Estimates, from a fitted model

# ML-estimated elastic constant C12 [GPa]; ML-estimated enthalpy of formation from the elements [eV/at.]; ML-estimated atomic volume [Å³]; ML-estimated Debye temperature Θ_D [K]
ScEr: 34.7, -0.11, 28, 227
LaCu0.03Mn0.97O3.15: 110, -2.95, 11.9, 438
W0.15Si0.85: 76, -0.14, 14.5, 608
Mn3.3Sn0.7: 54, -0.04, 14.6, 332
Al2O12Si3Zn3: 124, -2.88, 9.5, 675
Ti0.09V0.91: 121, -0.04, 14.1, 381
NdAg3AsAu3O10: 77, -0.93, 14.5, 217
Ag2Br6Ir: 19.9, -0.40, 27, 118